A fitted model's guesses for known or invented materials.

Calculations on a film of trigonal Pd3P2S8(0001) on orthorhombic MgNb2O6(100) with ML-r2SCAN+rVV10 (remark: this method failed a lab check) yield a work of interfacial separation of 0.3 J/m2.
Calculations on S-doped Al at 500 K with ML-r2SCAN meta-GGA yield a segregation free energy at grain boundaries (ΔF_seg) of -1.1 eV.
Calculations on a-Hf0.84Sc0.13Y0.03O1.92 with ML-r2SCAN meta-GGA (remark: a learned potential made the glass) yield an ε(0) of 19.
With ML-HSE06 hybrid DFT, we obtain for Ag13 Au4 Sn2 Y2 (#216) a predicted band gap of 0.0 eV.
With ML-r2SCAN meta-GGA, we obtain for the copper–hafnium anti-site defect pair in Cu3 Hf1 (#59) (charge: 0) a defect formation energy E_form of a closely spaced antisite pair of 1.4 eV.
With ML-HSE06 with spin-orbit coupling where it matters, averaged at 300 K, over all directions, we obtain for Ba3SrPu2Ag4S10 (P-1) an average hole effective mass (HSE06) of 1.4 m_e.
With ML-r2SCAN+rVV10, we obtain for Im-3m K(110) on R-3m NaHF2(01-12) (remark: this method failed a lab check) a work of interfacial separation of 0.2 J/m2.
Calculations on a hexagonal La(0001) contact on tetragonal Bi2OS2(001) with ML-r2SCAN+rVV10 with HSE06 band edges (remark: this method failed a lab check) yield an n-type barrier height of -0.4 eV.
Calculations on V(110) on Ga2O3(100) (β-gallia structure) with ML-r2SCAN+rVV10 with HSE06 band edges yield an n-type barrier height of 0.1 eV.
With ML-r2SCAN meta-GGA, we obtain for Cd8Ru3Nb5O28 (C2) a predicted band gap of 1.0 eV.
With ML-HSE06 with spin–orbit coupling, we obtain for In0.0625Al0.8125Ga0.125As0.3125Sb0.6875/In0.4375Al0.4375Ga0.125As0.8125Sb0.1875 on GaSb(001) (remark: this method failed a lab check) an E_v(In0.0625Al0.8125Ga0.125As0.3125Sb0.6875) - E_v(In0.4375Al0.4375Ga0.125As0.8125Sb0.1875) of 0.1 eV.
With ML-r2SCAN meta-GGA, we obtain for C5 Ta4 (#87) (remark: without LO-TO splitting) a highest optical phonon frequency at Γ of 777 1/cm.
Calculations on Ca2RhIrSi2 (Ibam) with ML-r2SCAN meta-GGA yield a predicted band gap of 0.0 eV.
Calculations on a-La0.32Al0.23Sb0.45 with ML-r2SCAN meta-GGA (remark: a learned potential made the glass) yield an ε(0) of 22.
Calculations on P1 Ta4 Tl1 (#124) with ML-r2SCAN meta-GGA yield a formation energy of -0.2 eV per atom.
With ML-RPBE, we obtain for a (11-20) slab of Al3 C4 Si1 Y1 (#156) a RPBE-calculated adsorption energy E_ads for CH3 of -0.2 eV.
Calculations on amorphous silicon scandium oxynitride (Sc/(Si+Sc) = 0.44, N/(N+O) = 0.34) with an ML model of a learned potential yield a ρ of 3.2 g/cm³.
Calculations on Ga10 Ni2 Rh3 Ru5 Y5 (#1) with ML-r2SCAN meta-GGA yield an unscreened plasma frequency of 2.5 eV.
With ML-r2SCAN+D3, we obtain for amorphous Ge17As17Se66 (remark: a learned potential made the glass) a ΔE_form of -0.1 eV per atom.
With ML-r2SCAN+rVV10, we obtain for Al1 Ba2 Li1 Sb2 (#187) a formation energy of -0.9 eV per atom.
Calculations on the (012) surface of TlHg2Cl5 (P21/m) with ML-r2SCAN+rVV10 yield a γ_surf of 0.2 J/m2.
Calculations on amorphous Si59Al41 oxide with ML-HSE06 hybrid DFT (remark: a learned potential made the glass) yield a predicted band gap E_g including band-tail states of 5.8 eV.
Calculations on a (11-20) slab of ordered CaSe0.75S0.25 (#160) (from the bulk band edges) with ML-HSE06 hybrid DFT yield an IP of 5.8 eV.
With ML-r2SCAN+rVV10 with HSE06 band edges, we obtain for Pnma PtSi(101) on R-3 CaPtF6(11-20), fit 2 (remark: this method failed a lab check) an n-type barrier height of 1.2 eV.
Calculations on the aluminum–palladium anti-site defect pair in Al10 Pd1 S20 Sr3 (#12) (charge: 0) with ML-r2SCAN meta-GGA yield a defect formation energy E_form of a closely spaced antisite pair of 0.7 eV.
Calculations on In1 S8 Ta6 (#147) with ML-r2SCAN meta-GGA (remark: without LO-TO splitting) yield a highest optical phonon frequency at Γ of 410 1/cm.
With ML-r2SCAN+rVV10, we obtain for La6CoRh (R-3) an unscreened plasma frequency of 2.4 eV.
Calculations on PtBi2 in contact with Si(001), with segregated In with ML-r2SCAN meta-GGA yield an interface energy E_int of 0.6 J/m2.
Calculations on Y6Mg3Al4Ge5O28 (P21/c) with ML-r2SCAN meta-GGA yield a conduction-band effective mass of 0.5 m_e.
Calculations on Ag1 Li1 Mn6 S12 (#12) with ML-r2SCAN meta-GGA yield an unscreened plasma frequency of 1.7 eV.
Calculations on Li2NpSiB8 (Cmmm) with ML-r2SCAN, from the Fermi surface yield a direction-averaged plasma frequency of 1.9 eV.
With ML-r2SCAN meta-GGA, we obtain for Mg3 Si2 Te6 (#163) (temperature: 300) a r2SCAN-BTE orientationally averaged lattice thermal conductivity at room temperature in the isotopically pure limit of 1.5 W/mK.